compound	theory	remark	interface separation energy [J m-2]
tetragonal Ti$_5$Te$_4$(110) with a cubic ZnSe(100) overlayer	ML-r²SCAN+rVV10	this method failed a lab check	0.7
cubic MgSe$_2$(100) with a hexagonal Ti(0001) overlayer	ML-r²SCAN+rVV10	this method failed a lab check	3.6
tetragonal AgInTe$_2$(001) with a cubic PbS(100) overlayer	ML-r²SCAN+rVV10	this method failed a lab check	0.3
cubic Cu(100) with a monoclinic ZnWO$_4$(010) overlayer, lattice match 3	ML-r²SCAN+rVV10	this method failed a lab check	1.1
tetragonal PbTiO$_3$(100) with a rhombohedral GaF$_3$(10$\bar{1}$4) overlayer	ML-r²SCAN+rVV10	this method failed a lab check	1.3
Pm-3m AuZn(100) on F-43m GaAs(110)	ML-r²SCAN+rVV10	this method failed a lab check	1.4
orthorhombic CdP$_2$(100) with a tetragonal Ba$_2$OTe(001) overlayer	ML-r²SCAN+rVV10	this method failed a lab check	0.5
tetragonal PrOI(001) with a cubic Ag(110) overlayer, lattice match 2	ML-r²SCAN+rVV10	this method failed a lab check	0.4
Pmmn Cu3Al(100) on P31c Si3N4(10-10)	ML-r²SCAN+rVV10	this method failed a lab check	2.1
cubic CdTe(100) with a tetragonal BaS$_3$(001) overlayer	ML-r²SCAN+rVV10	this method failed a lab check	0.5
P-31m Ta2N(10-10) on Fm-3m Rb2S(111)	ML-r²SCAN+rVV10	this method failed a lab check	1.0
rhombohedral ZnPtF$_6$(01$\bar{1}$2) with a cubic HfPdSn(110) overlayer	ML-r²SCAN+rVV10	this method failed a lab check	3.1